formula, theory, remark, unrelaxed work of separation [J/m²]
Cd3Fe/a-ZrO2 interface, ML-r2SCAN, a learned potential made the glass, 0.55